{"formula": "orthorhombic ZnF2", "sg": "Pnma, no. 62", "xc": "ML-r2SCAN+U shifted to the HSE06 gap", "onset of direct absorption at 1 per μm [eV]": 7.26}
{"formula": "trigonal Tl2PbSb2O8", "sg": "P-3c1, no. 165", "xc": "ML-r2SCAN shifted to the HSE06 gap", "onset of direct absorption at 1 per μm [eV]": 2.98}
{"formula": "trigonal Tl2RuTeO6", "sg": "P-31c, no. 163", "xc": "ML-r2SCAN+U shifted to the HSE06 gap", "onset of direct absorption at 1 per μm [eV]": 1.48}
{"formula": "monoclinic RbCsSnO3", "sg": "C2/c, no. 15", "xc": "ML-r2SCAN shifted to the HSE06 gap", "onset of direct absorption at 1 per μm [eV]": 4.11}
{"formula": "rhombohedral GaGd2VO6", "sg": "R3, no. 146", "xc": "ML-r2SCAN+U shifted to the HSE06 gap", "onset of direct absorption at 1 per μm [eV]": 3.37}
{"formula": "rhombohedral Fr3(N12H12)Cl", "sg": "R-3m, no. 166", "xc": "ML-r2SCAN shifted to the HSE06 gap", "onset of direct absorption at 1 per μm [eV]": 5.74}
{"formula": "tetragonal Sr2Cu2ZnO2Te2", "sg": "I4/mmm, no. 139", "xc": "ML-r2SCAN shifted to the HSE06 gap", "onset of direct absorption at 1 per μm [eV]": 1.99}
{"formula": "triclinic KSn2MnF8", "sg": "P-1, no. 2", "xc": "ML-r2SCAN+U shifted to the HSE06 gap", "onset of direct absorption at 1 per μm [eV]": 3.38}
{"formula": "orthorhombic CsSrSb", "sg": "Pnma, no. 62", "xc": "ML-r2SCAN+rVV10 shifted to the HSE06 gap", "onset of direct absorption at 1 per μm [eV]": 2.32}
{"formula": "Pb2Bi2S5", "sg": "P-3m1", "xc": "ML-r2SCAN+rVV10 shifted to the HSE06 gap", "onset of direct absorption at 1 per μm [eV]": 1.61}
{"formula": "triclinic C6F16O2S4W", "sg": "P-1, no. 2", "xc": "ML-r2SCAN+rVV10 shifted to the HSE06 gap", "onset of direct absorption at 1 per μm [eV]": 2.12}
{"formula": "trigonal Bi2Se2ICl", "sg": "P3m1, no. 156", "xc": "ML-r2SCAN+rVV10 shifted to the HSE06 gap", "onset of direct absorption at 1 per μm [eV]": 1.96}